# ML estimates for known or invented materials

a-SnO₂–La₂O₃–Ga₂O₃ (81 mol% SnO₂, 9.5 mol% La₂O₃, 9.5 mol% Ga₂O₃) was studied in ML-r2SCAN+rVV10 (remark: a learned potential made the glass), where its elastic modulus equals 116 GPa.

amorphous W₄₈Ni₂₄Sr₁₈B₁₀ alloy (at.%) was studied in ML-DFT (r2SCAN) (remark: a learned potential made the glass; the modulus is about 15% above a fully relaxed glass's), where its elastic modulus equals 79 GPa.